monoclinic MgHf4Ta6Sn4C8 [#10], (001) surface plane / ML-r2SCAN / work function: 4.12 eV
Ru2CuSn [P63/mmc], (10-12) surface / ML-r2SCAN / work function: 4.57 eV
SrAu2Sc [Pnma], (121) surface / ML-r2SCAN / work function: 3.13 eV
orthorhombic WCrFe [#74], (010) surface plane / ML-r2SCAN / work function: 4.38 eV